Estimated by a model fitted to DFT

crystal & theory & remark & result \\
\hline
orthorhombic BiGaO$_{3}$(001)/trigonal SrSb$_{2}$O$_{6}$(10$\bar{1}$1) junction & ML-predicted r2SCAN+rVV10 & - & ideal work of separation (W$_{sep}$) 1.09 J/m^2 \\
P3121 IrGe4(10-11) on Fm-3m LaTe(100) & ML-predicted r2SCAN+rVV10 & - & ideal work of separation (W$_{sep}$) 1.57 J/m^2 \\
monoclinic BiO$_{2}$(11$\bar{1}$)/orthorhombic Cs$_{2}$P$_{3}$(001) junction & ML-predicted r2SCAN+rVV10 & - & ideal work of separation (W$_{sep}$) 0.92 J/m^2 \\
orthorhombic TiSi(001)/hexagonal Tm(10$\bar{1}$1) junction & ML-predicted r2SCAN+rVV10 & - & ideal work of separation (W$_{sep}$) 3.07 J/m^2 \\
film of Cu(111) on SnO(001) (litharge structure) & ML-predicted r2SCAN+rVV10 & this method failed a lab check: a work of adhesion's change between two substrates & separation work 1.31 J/m^2 \\
P63/mmc Re(0001) on C2/c Cu6Sn5(001) & ML-predicted r2SCAN+rVV10 & - & ideal work of separation (W$_{sep}$) 3.03 J/m^2 \\
film of RuAl(110) on MgF$_{2}$(101) (rutile structure) & ML-predicted r2SCAN+rVV10 & this method failed a lab check: a work of adhesion's change between two substrates & separation work 0.63 J/m^2 \\
Li(110) on VC(001) (rock salt structure) & ML-predicted r2SCAN+rVV10 & this method has passed no lab check, and failed one on pairs that react & separation work 2.02 J/m^2 \\
hexagonal WB$_{2}$(10$\bar{1}$2)/orthorhombic Nb$_{2}$C(201) junction & ML-predicted r2SCAN+rVV10 & - & ideal work of separation (W$_{sep}$) 5.28 J/m^2 \\
cubic ScAuSn(100)/cubic TaRuSb(100) junction & ML-predicted r2SCAN+rVV10 & - & ideal work of separation (W$_{sep}$) 3.69 J/m^2 \\
orthorhombic Fe$_{3}$Al$_{2}$Si$_{4}$(001)/monoclinic TaSb$_{2}$(001) junction & ML-predicted r2SCAN+rVV10 & - & ideal work of separation (W$_{sep}$) 3.41 J/m^2 \\
cubic LaRh$_{2}$(111)/orthorhombic ScGe$_{2}$(010) junction & ML-predicted r2SCAN+rVV10 & - & ideal work of separation (W$_{sep}$) 3.18 J/m^2 \\
P2/c Lu2WO6(001) on R-3m BaTiF6(10-10) & ML-predicted r2SCAN+rVV10 & - & ideal work of separation (W$_{sep}$) 0.83 J/m^2 \\
orthorhombic GeAsSe(001)/cubic LaAlO$_{3}$(110) junction & ML-predicted r2SCAN+rVV10 & - & ideal work of separation (W$_{sep}$) 0.32 J/m^2 \\
P4/nmm HfSiS(001) on P4/mmm FePt(101) & ML-predicted r2SCAN+rVV10 & - & ideal work of separation (W$_{sep}$) 1.42 J/m^2 \\
film of RuAl(110) on Zr-terminated ZrB$_{2}$(0001) (aluminium diboride structure) & ML-predicted r2SCAN+rVV10 & this method has passed no lab check, and failed one on pairs that react & separation work 4.71 J/m^2 \\
hexagonal PtSn(10$\bar{1}$0)/cubic InP(100) junction & ML-predicted r2SCAN+rVV10 & this method failed a lab check: work of separation & ideal work of separation (W$_{sep}$) 1.69 J/m^2 \\
R-3m RbErS2(0001) on P-3m1 CaI2(0001) & ML-predicted r2SCAN+rVV10 & - & ideal work of separation (W$_{sep}$) 0.16 J/m^2 \\
hexagonal Ti$_{3}$Al(0001)/tetragonal LuPO$_{4}$(110) junction & ML-predicted r2SCAN+rVV10 & this method failed a lab check: work of separation & ideal work of separation (W$_{sep}$) 1.76 J/m^2 \\
cubic V$_{3}$Si(110)/tetragonal NbIr(110) junction & ML-predicted r2SCAN+rVV10 & - & ideal work of separation (W$_{sep}$) 5.11 J/m^2 \\
rhombohedral PtCoO$_{2}$(01$\bar{1}$2)/trigonal Tm$_{2}$O$_{2}$S(0001) junction & ML-predicted r2SCAN+rVV10 & this method failed a lab check: work of separation & ideal work of separation (W$_{sep}$) 1.74 J/m^2 \\
P-3m1 TiTe2(0001) on F-43m AlP(111)A & ML-predicted r2SCAN+rVV10 & this method failed a lab check: work of separation & ideal work of separation (W$_{sep}$) 0.56 J/m^2 \\
cubic Mo(110)/cubic HfRu(100) junction & ML-predicted r2SCAN+rVV10 & - & ideal work of separation (W$_{sep}$) 5.16 J/m^2 \\
cubic TbMg(100)/orthorhombic Sr$_{2}$Ge(100) junction & ML-predicted r2SCAN+rVV10 & this method failed a lab check: work of separation & ideal work of separation (W$_{sep}$) 1.19 J/m^2 \\
hexagonal ThNi$_{2}$(10$\bar{1}$1)/tetragonal ZrSiSe(001) junction & ML-predicted r2SCAN+rVV10 & - & ideal work of separation (W$_{sep}$) 1.35 J/m^2 \\
rhombohedral NaInS$_{2}$(10$\bar{1}$1)/hexagonal WSe$_{2}$(0001) junction & ML-predicted r2SCAN+rVV10 & - & ideal work of separation (W$_{sep}$) 0.28 J/m^2 \\
film of Ni(001) on MoO$_{2}$(100) (tugarinovite structure) & ML-predicted r2SCAN+rVV10 & this method has passed no lab check, and failed one on pairs that react & separation work 2.3 J/m^2 \\
hexagonal SrPd$_{5}$(11$\bar{2}$1)/monoclinic ScNbO$_{4}$(010) junction & ML-predicted r2SCAN+rVV10 & this method failed a lab check: work of separation & ideal work of separation (W$_{sep}$) 1.2 J/m^2 \\
Pm-3m NbO(110) on Ima2 Ca2Al2O5(010) & ML-predicted r2SCAN+rVV10 & this method failed a lab check: work of separation & ideal work of separation (W$_{sep}$) 1.75 J/m^2 \\
F-43m GaAs(111)B on F-43m AlP(111)A & ML-predicted r2SCAN+rVV10 & - & ideal work of separation (W$_{sep}$) 2.64 J/m^2 \\
tetragonal CuBS$_{2}$(110)/tetragonal CdSiAs$_{2}$(110) junction & ML-predicted r2SCAN+rVV10 & - & ideal work of separation (W$_{sep}$) 0.34 J/m^2 \\
rhombohedral Y$_{2}$C(0001)/tetragonal Zr$_{3}$GeO$_{8}$(101) junction & ML-predicted r2SCAN+rVV10 & this method failed a lab check: work of separation & ideal work of separation (W$_{sep}$) 2.41 J/m^2 \\